BaSnV2O8 (P-3)
functional: ML-HSE06
estimated band gap: 4.98 eV

Pd5B2 on In2AsP(001)
functional: ML-r2SCAN
interface energy: 0.46 J/m²

CaGeO3 (P21/c), interstitial Ge
functional: ML-HSE06
remark: further charges may be stable
transition level above valence band (0/-1): 4.49 eV

amorphous Ge48Sb31Te21 (at.%)
functional: ML-r2SCAN+rVV10
remark: a learned potential made the glass
density: 5.68 g/cm³

tetragonal Ba5PtS4 (barium platinum sulfide) (No. 139)
functional: ML-r2SCAN+rVV10
electron effective mass: 0.45 electron masses

orthorhombic La4Al3Si (lanthanum aluminum silicide) (No. 25)
functional: ML-r2SCAN
shear modulus: 28.3 GPa

β-Al1.25In0.25Ga0.5O3–β-Al0.5In0.25Ga1.25O3 heterointerface, coherently strained to (010)-oriented β-Al0.75Ga1.25O3
functional: an ML model of a dielectric-dependent hybrid + SOC
remark: this method failed a lab check
electron barrier from the first layer into the second: -0.54 eV

In0.3125Ga0.6875As0.75Sb0.25–InAsSb (Sb content 37.5%) heterointerface, coherently strained to (001)-oriented InP
functional: ML-HSE06 + SOC
remark: this method failed a lab check
hole barrier from the first layer into the second: -0.35 eV